## VPt in contact with InAlAs2 (110)
ML-r²SCAN with HSE06 band edges results
remark: this method failed a lab check
n-type SBH: 0.55 eV

## ZrNi2Ga in contact with O-terminated diamond (111)
ML-r²SCAN with HSE06 band edges results
remark: this method failed a lab check
n-type SBH: 4.09 eV

## AuIn2 in contact with AlSb (110)
ML-r²SCAN with HSE06 band edges results
remark: this method failed a lab check
n-type SBH: 1.06 eV

## Mg2Er in contact with diamond (110)
ML-r²SCAN with HSE06 band edges results
remark: this method failed a lab check; 4f levels left out
n-type SBH: 4.27 eV

## VSn2 in contact with InAs (110)
ML-r²SCAN with HSE06 band edges results
remark: this method failed a lab check
n-type SBH: -0.34 eV

## Au2Bi on 6H-SiC(000-1)
ML-r²SCAN with HSE06 band edges results
remark: this method failed a lab check
n-type SBH: 1.11 eV

## ReB2 in contact with GaAs (100)
ML-r²SCAN with HSE06 band edges results
remark: this method failed a lab check
n-type SBH: 0.63 eV

## Re on 6H-SiC(0001)
ML-r²SCAN with HSE06 band edges results
remark: this method failed a lab check
n-type SBH: 1.26 eV

## ScIr2 in contact with InAlAs2 (110)
ML-r²SCAN with HSE06 band edges results
remark: this method failed a lab check
n-type SBH: 0.36 eV

## TiAl3 in contact with InAs (100)
ML-r²SCAN with HSE06 band edges results
remark: this method failed a lab check
n-type SBH: -0.48 eV

## Sc3Si5 in contact with O-terminated diamond (110)
ML-r²SCAN with HSE06 band edges results
remark: this method failed a lab check
n-type SBH: 2.98 eV

## W5Si3 on AlGaN2(0001)
ML-r²SCAN with HSE06 band edges results
remark: this method failed a lab check
n-type SBH: 1.66 eV

## SrVO3 in contact with AlN (0001)
ML-r²SCAN with HSE06 band edges results
remark: this method failed a lab check
n-type SBH: 2.90 eV

## Hf2Ga in contact with O-terminated diamond (100)
ML-r²SCAN with HSE06 band edges results
remark: this method failed a lab check
n-type SBH: 2.84 eV

## VCoSi in contact with Si (100), with interfacial Ti
ML-r²SCAN with HSE06 band edges results
remark: this method failed a lab check
n-type SBH: 0.52 eV

## Fe3Si in contact with Si (100), with interfacial B
ML-r²SCAN with HSE06 band edges results
remark: this method failed a lab check
n-type SBH: 0.53 eV